Within ML-HSE06 with spin–orbit coupling, the Al$_{0.125}$Ga$_{0.875}$As$_{0.125}$Sb$_{0.875}$/InAs interface, strained to InP (001) (remark: this method failed a lab check) is found to have a VBO (Al$_{0.125}$Ga$_{0.875}$As$_{0.125}$Sb$_{0.875}$ − InAs) of 0.56 eV. Within ML-HSE06 with spin–orbit coupling, the AlAs$_{0.8125}$Sb$_{0.1875}$/In$_{0.5625}$Ga$_{0.4375}$P interface, strained to AlP (001) (remark: this method failed a lab check) is found to have a VBO (AlAs$_{0.8125}$Sb$_{0.1875}$ − In$_{0.5625}$Ga$_{0.4375}$P) of 0.32 eV. Within ML-HSE06 with spin–orbit coupling, the Al$_{0.625}$Ga$_{0.375}$Sb/In$_{0.5625}$Al$_{0.4375}$Sb interface, strained to InAs (001) (remark: this method failed a lab check) is found to have a VBO (Al$_{0.625}$Ga$_{0.375}$Sb − In$_{0.5625}$Al$_{0.4375}$Sb) of -0.24 eV. Within ML-HSE06 with spin–orbit coupling, the Si/Si$_{0.375}$Ge$_{0.625}$ interface, strained to Ge (110) (remark: this method failed a lab check) is found to have a VBO (Si − Si$_{0.375}$Ge$_{0.625}$) of -0.33 eV. Within ML-HSE06 with spin–orbit coupling, the AlAs$_{0.75}$P$_{0.25}$/In$_{0.5}$Al$_{0.5}$As$_{0.4375}$P$_{0.5625}$ interface, strained to In$_{0.125}$Ga$_{0.875}$P (001) (remark: this method failed a lab check) is found to have a VBO (AlAs$_{0.75}$P$_{0.25}$ − In$_{0.5}$Al$_{0.5}$As$_{0.4375}$P$_{0.5625}$) of -0.26 eV. In0.4375Ga0.5625As/GaAs0.1875Sb0.8125 on InAs(001) was studied in ML-HSE06 with spin–orbit coupling (remark: this method failed a lab check), where its VBO (In$_{0.4375}$Ga$_{0.5625}$As − GaAs$_{0.1875}$Sb$_{0.8125}$) equals -0.34 eV. Within ML-HSE06 with spin–orbit coupling, the In$_{0.375}$Ga$_{0.625}$As$_{0.25}$P$_{0.75}$/GaAs interface, strained to InP (001) (remark: this method failed a lab check) is found to have a VBO (In$_{0.375}$Ga$_{0.625}$As$_{0.25}$P$_{0.75}$ − GaAs) of -0.28 eV. Within ML-HSE06 with spin–orbit coupling, the ZnS$_{0.75}$Te$_{0.25}$/Al$_{0.4375}$Ga$_{0.5625}$As interface, strained to InP (001) (remark: this method failed a lab check) is found to have a VBO (ZnS$_{0.75}$Te$_{0.25}$ − Al$_{0.4375}$Ga$_{0.5625}$As) of -0.44 eV. Within ML-HSE06 with spin–orbit coupling, the In$_{0.625}$Ga$_{0.375}$As/Al$_{0.625}$Ga$_{0.375}$P$_{0.5}$Sb$_{0.5}$ interface, strained to In$_{0.375}$Ga$_{0.625}$As (001) (remark: this method failed a lab check) is found to have a VBO (In$_{0.625}$Ga$_{0.375}$As − Al$_{0.625}$Ga$_{0.375}$P$_{0.5}$Sb$_{0.5}$) of 0.07 eV. Within ML-HSE06 with spin–orbit coupling, the In$_{0.5625}$Al$_{0.0625}$Ga$_{0.375}$As/Al$_{0.875}$Ga$_{0.125}$P interface, strained to Ge (110) (remark: this method failed a lab check) is found to have a VBO (In$_{0.5625}$Al$_{0.0625}$Ga$_{0.375}$As − Al$_{0.875}$Ga$_{0.125}$P) of 1.06 eV. In0.4375Al0.375Ga0.1875As0.375Sb0.625/Al0.0625Ga0.9375Sb on InP(001) was studied in ML-HSE06 with spin–orbit coupling (remark: this method failed a lab check), where its VBO (In$_{0.4375}$Al$_{0.375}$Ga$_{0.1875}$As$_{0.375}$Sb$_{0.625}$ − Al$_{0.0625}$Ga$_{0.9375}$Sb) equals -0.33 eV. Within ML-HSE06 with spin–orbit coupling, the In$_{0.625}$Ga$_{0.375}$As$_{0.5625}$P$_{0.4375}$/In$_{0.75}$Ga$_{0.25}$P interface, strained to AlP$_{0.9375}$Sb$_{0.0625}$ (001) (remark: this method failed a lab check) is found to have a VBO (In$_{0.625}$Ga$_{0.375}$As$_{0.5625}$P$_{0.4375}$ − In$_{0.75}$Ga$_{0.25}$P) of 0.37 eV. Within ML-HSE06 with spin–orbit coupling, ZnSe0.375Te0.625/Hg0.625Mg0.375S on GaAs0.5Sb0.5(001) (remark: this method failed a lab check) is found to have a VBO (ZnSe$_{0.375}$Te$_{0.625}$ − Hg$_{0.625}$Mg$_{0.375}$S) of 0.97 eV. Within ML-HSE06 with spin–orbit coupling, the CdTe/Hg$_{0.625}$Zn$_{0.375}$Te interface, strained to MgTe (001) (remark: this method failed a lab check) is found to have a VBO (CdTe − Hg$_{0.625}$Zn$_{0.375}$Te) of -0.31 eV. Within ML-HSE06 with spin–orbit coupling, the In$_{0.125}$Al$_{0.875}$As$_{0.6875}$Sb$_{0.3125}$/Al$_{0.5}$Ga$_{0.5}$As$_{0.25}$Sb$_{0.75}$ interface, strained to InP (001) (remark: this method failed a lab check) is found to have a VBO (In$_{0.125}$Al$_{0.875}$As$_{0.6875}$Sb$_{0.3125}$ − Al$_{0.5}$Ga$_{0.5}$As$_{0.25}$Sb$_{0.75}$) of -0.56 eV. Within ML-HSE06 with spin–orbit coupling, Si0.75Ge0.25/MgSe on Si(001) (remark: this method failed a lab check) is found to have a VBO (Si$_{0.75}$Ge$_{0.25}$ − MgSe) of 1.60 eV. the Si$_{0.09375}$Ge$_{0.90625}$/In$_{0.1875}$Al$_{0.8125}$As interface, strained to Ge (110) was studied in ML-HSE06 with spin–orbit coupling (remark: this method failed a lab check), where its VBO (Si$_{0.09375}$Ge$_{0.90625}$ − In$_{0.1875}$Al$_{0.8125}$As) equals 0.94 eV. Within ML-HSE06 with spin–orbit coupling, the In$_{0.8125}$Ga$_{0.1875}$As$_{0.5625}$P$_{0.4375}$/In$_{0.3125}$Al$_{0.1875}$Ga$_{0.5}$As$_{0.5}$Sb$_{0.5}$ interface, strained to InP (001) (remark: this method failed a lab check) is found to have a VBO (In$_{0.8125}$Ga$_{0.1875}$As$_{0.5625}$P$_{0.4375}$ − In$_{0.3125}$Al$_{0.1875}$Ga$_{0.5}$As$_{0.5}$Sb$_{0.5}$) of -0.57 eV. the AlSb/In$_{0.875}$Al$_{0.125}$P interface, strained to In$_{0.0625}$Al$_{0.9375}$As (001) was studied in ML-HSE06 with spin–orbit coupling (remark: this method failed a lab check), where its VBO (AlSb − In$_{0.875}$Al$_{0.125}$P) equals 1.10 eV. Within ML-HSE06 with spin–orbit coupling, AlAs0.125Sb0.875/Hg0.5625Zn0.4375S0.8125Te0.1875 on InP(001) (remark: this method failed a lab check) is found to have a VBO (AlAs$_{0.125}$Sb$_{0.875}$ − Hg$_{0.5625}$Zn$_{0.4375}$S$_{0.8125}$Te$_{0.1875}$) of 0.88 eV. the Al$_{0.0625}$Ga$_{0.9375}$As/AlAs$_{0.375}$P$_{0.625}$ interface, strained to Si$_{0.90625}$Sn$_{0.09375}$ (001) was studied in ML-HSE06 with spin–orbit coupling (remark: this method failed a lab check), where its VBO (Al$_{0.0625}$Ga$_{0.9375}$As − AlAs$_{0.375}$P$_{0.625}$) equals 0.83 eV. Within ML-HSE06 with spin–orbit coupling, In0.1875Al0.8125Sb/In0.5Al0.5As0.0625P0.9375 on AlAs0.375Sb0.625(001) (remark: this method failed a lab check) is found to have a VBO (In$_{0.1875}$Al$_{0.8125}$Sb − In$_{0.5}$Al$_{0.5}$As$_{0.0625}$P$_{0.9375}$) of 0.91 eV. the Ge/InAs$_{0.3125}$P$_{0.6875}$ interface, strained to Ge (001) was studied in ML-HSE06 with spin–orbit coupling (remark: this method failed a lab check), where its VBO (Ge − InAs$_{0.3125}$P$_{0.6875}$) equals 0.57 eV. the CdS$_{0.4375}$Se$_{0.5625}$/In$_{0.25}$Al$_{0.75}$As interface, strained to InP (001) was studied in ML-HSE06 with spin–orbit coupling (remark: this method failed a lab check), where its VBO (CdS$_{0.4375}$Se$_{0.5625}$ − In$_{0.25}$Al$_{0.75}$As) equals -0.73 eV.